| Crystal | Method | Remark | Electron Schottky barrier [eV] |
|---|---|---|---|
| TaN(11$\bar{2}$0) (P$\bar{6}$2m)/TiO$_{2}$(101) (I4$_{1}$/amd) stack | ML-r2SCAN+rVV10 with HSE06 band edges | this method failed a lab check | 0.4 |
| Pmmn Cu3Sn(001) on F-43m BeS(110) | ML-r2SCAN+rVV10 with HSE06 band edges | this method failed a lab check | 1.7 |
| Zr$_{5}$Si$_{3}$(10$\bar{1}$0) (P6$_{3}$/mcm)/SmSF(001) (P4/nmm) stack | ML-r2SCAN+rVV10 with HSE06 band edges | this method failed a lab check; 4f levels left out | -0.3 |
| TiAl$_{3}$(101) (I4/mmm)/SnS$_{2}$(0001) (P$\bar{3}$m1) stack | ML-r2SCAN+rVV10 with HSE06 band edges | this method failed a lab check | 0.6 |
| Co(10$\bar{1}$1) (P6$_{3}$/mmc)/BiNbO$_{4}$(010) (Pnna) stack | ML-r2SCAN+rVV10 with HSE06 band edges | this method failed a lab check | 1.5 |
| P63/mmc NiAs(10-10) on P63/mmc WS2(0001) | ML-r2SCAN+rVV10 with HSE06 band edges | this method failed a lab check | 1.0 |
| WSi$_{2}$(110) (I4/mmm)/MgSiAs$_{2}$(101) (I$\bar{4}$2d) stack | ML-r2SCAN+rVV10 with HSE06 band edges | this method failed a lab check | 0.9 |
| WC(11$\bar{2}$0) (P$\bar{6}$m2)/ZnGa$_{2}$O$_{4}$(100) (Fd$\bar{3}$m) stack | ML-r2SCAN+rVV10 with HSE06 band edges | this method failed a lab check | 0.7 |
| Fm-3m Ir(100) on 4H SiC(11-20) | ML-r2SCAN+rVV10 with HSE06 band edges | this method failed a lab check | 1.8 |
| RuO$_{2}$(100) (P4$_{2}$/mnm)/ZnSnP$_{2}$(110) (I$\bar{4}$2d) stack | ML-r2SCAN+rVV10 with HSE06 band edges | this method failed a lab check | 1.1 |
| PtCoO$_{2}$(0001) (R$\bar{3}$m)/GaN(10$\bar{1}$0) (P6$_{3}$mc) stack | ML-r2SCAN+rVV10 with HSE06 band edges | this method failed a lab check | 1.6 |
| TiB(001) (Pnma)/ZrO$_{2}$(110) (Fm$\bar{3}$m) stack | ML-r2SCAN+rVV10 with HSE06 band edges | this method failed a lab check | 0.9 |
| Au(110) (Fm$\bar{3}$m)/Gd$_{3}$BiO$_{3}$(100) (C2/m) stack | ML-r2SCAN+rVV10 with HSE06 band edges | this method failed a lab check; 4f levels left out | 1.0 |
| Au(111) (Fm$\bar{3}$m)/LaN(100) (Fm$\bar{3}$m) stack | ML-r2SCAN+rVV10 with HSE06 band edges | this method failed a lab check | -0.1 |
| Fm-3m Cu(110) on P-3m1 CaMg2Bi2(0001) | ML-r2SCAN+rVV10 with HSE06 band edges | this method failed a lab check | 0.5 |
| TiSi(001) (Pnma)/MgF$_{2}$(100) (P4$_{2}$/mnm) stack | ML-r2SCAN+rVV10 with HSE06 band edges | this method failed a lab check | 2.3 |